Surrogate-model predictions

formula & symmetry & system & method & remark & result \\
\hline
zinc-blende InP & F-43m & Be on In's site next to Li on In's site & ML-HSE06 & shallow levels aren't counted & transition level above valence band (0/-1) 0.25 eV \\
rhombohedral lithium tantalate & - & migration of the Si interstitial, +2 charge state & ML-r2SCAN & - & migration barrier 1.6 eV \\
rutile TiO2 & P42/mnm & Na on Ti's site next to P on O's site & ML-predicted HSE06 & shallow levels aren't counted & transition level above valence band (-2/-4) 2.37 eV \\
aluminum nitride (AlN) & - & complex formed by As at the N position and La at the Al position & ML-predicted HSE06 & shallow levels aren't counted & transition level above valence band (+1/0) 1.68 eV \\
zinc-blende SiGe & F-43m & Pt on Ge's site next to vanadium (V, which isn't a vacancy) on Si's site, an ordered alloy & ML-estimated HSE06 & shallow levels aren't counted & transition level above valence band (0/-1) 0.53 eV \\
α-quartz germanium dioxide & - & migration of the Mn interstitial, neutral & ML-estimated HSE06 & - & migration barrier 0.34 eV \\
hexagonal boron nitride & - & complex formed by Si at the N position and an interstitial F atom & ML-estimated HSE06 & shallow levels aren't counted & transition level above valence band (+1/0) 2.05 eV \\
o-hafnium oxide & Pca2$_{1}$ & complex formed by Li at the Hf position and P at the Hf position & ML-HSE06 & - & binding energy (positive if they attract) (Li_Hf(-3) + P_Hf(-1) → Li_Hf–P_Hf(-4)) 0.18 eV \\
gallium antimonide (GaSb) & - & complex formed by C at the Ga position and a Sb vacancy & ML-HSE06 & shallow levels aren't counted & transition level above valence band (0/-1) 0.64 eV \\
cuprite cuprous oxide & - & complex formed by a Cu vacancy and an interstitial Co atom & estimated HSE06 & - & binding energy (positive if they attract) (between neutral defects) 3.08 eV \\
2H-tungsten diselenide & P6$_{3}$/mmc & complex formed by P at the W position and Sb at the W position & surrogate HSE06 & - & binding energy (positive if they attract) (P_W(+1) + Sb_W(-1) → P_W–Sb_W(0)) 0.51 eV \\
α-quartz silica & - & complex formed by Sc at the Si position and a Si vacancy & ML-predicted HSE06 & shallow levels aren't counted & transition level above valence band (0/-1) 2.13 eV \\
molybdenite (molybdenum disulfide) & P6$_{3}$/mmc & complex formed by Hf at the Mo position and an interstitial Co atom & ML-HSE06 & shallow levels aren't counted & transition level above valence band (0/-1) 0.2 eV \\
4H-silicon carbide & - & complex formed by Cl at the C position and an interstitial Ni atom & ML-estimated HSE06 & - & binding energy (positive if they attract) (between neutral defects) 1.09 eV \\
monoclinic zirconia & - & complex formed by Ti at the Zr position and an interstitial vanadium atom & ML-HSE06 & shallow levels aren't counted & transition level above valence band (+3/+2) 2.37 eV \\
HfSiO4 & I41/amd & B on Si's site next to Sr on Si's site & ML-HSE06 & - & binding energy (positive if they attract) (B_Si(0) + Sr_Si(+1) → B_Si–Sr_Si(+1)) 1.74 eV \\
zinc telluride (ZnTe) & - & Hf–vacancy pair moving on the Zn sublattice, -1 charge state & ML-r2SCAN & - & migration barrier 1.51 eV \\
hexagonal lanthanum oxide & - & complex formed by P at the O position and an interstitial Cr atom & ML-predicted HSE06 & shallow levels aren't counted & transition level above valence band (+1/0) 3.27 eV \\
β-gallium oxide & - & migration of the As interstitial, +1 charge state & surrogate HSE06 & - & migration barrier 0.64 eV \\
CuAu-type In$_{0.5}$Ga$_{0.5}$As & - & complex formed by Cu at the Ga position and Te at the As position, chemically ordered alloy & ML-estimated HSE06 & shallow levels aren't counted & transition level above valence band (0/-1) 0.05 eV \\
gallium nitride (GaN) & - & complex formed by Ti at the Ga position and an interstitial Cr atom & surrogate HSE06 & - & binding energy (positive if they attract) (between neutral defects) 0.84 eV \\
niobium (Nb) & - & Ru–vacancy pair moving on the Nb sublattice & estimated r2SCAN & - & migration barrier 1.57 eV \\
zircon (ZrSiO$_{4}$) & - & complex formed by Ge at the Zr position and an O interstitial & ML-HSE06 & - & binding energy (positive if they attract) (Ge_Zr(0) + O_i(0) → Ge_Zr–O_i(0)) 0.38 eV \\
silicon (Si) & - & complex formed by a substitutional P dopant and an interstitial Co atom & estimated HSE06 & shallow levels aren't counted & transition level above valence band (+2/+1) 0.6 eV \\
alpha-Al2O3 & R-3c & C on Al's site next to interstitial Fe & ML-estimated HSE06 & shallow levels aren't counted & transition level above valence band (+2/+1) 3.38 eV \\
magnesium oxide (MgO) & - & Mn–vacancy pair moving on the Mg sublattice, +1 charge state & ML-r2SCAN & - & migration barrier 3.02 eV \\
gallium arsenide (GaAs) & - & complex formed by Re at the Ga position and S at the As position & surrogate HSE06 & shallow levels aren't counted & transition level above valence band (+2/+1) 0.12 eV \\
InGaZnO4 & P2/m & Hf on Zn's site next to Sb on In's site, an ordered alloy & surrogate HSE06 & - & binding energy (positive if they attract) (between neutral defects) -0.73 eV \\
cadmium telluride (CdTe) & - & migration of the P interstitial, neutral & estimated r2SCAN & - & migration barrier 0.6 eV \\
ordered Hf$_{0.5}$Zr$_{0.5}$O$_{2}$ & Pc & complex formed by Sc at the Hf position and W at the Hf position, chemically ordered alloy & surrogate HSE06 & - & binding energy (positive if they attract) (Sc_Hf(-1) + W_Hf(+1) → Sc_Hf–W_Hf(0)) 0.25 eV \\
C-type yttrium oxide & - & complex formed by Hf at the Y position and Zn at the Y position & ML-predicted HSE06 & shallow levels aren't counted & transition level above valence band (+2/+1) 0.62 eV \\
β-Si3N4 & P63/m & C on Si's site next to S on N's site & ML-HSE06 & - & binding energy (positive if they attract) (C_Si(0) + S_N(+1) → C_Si–S_N(+1)) 1.84 eV \\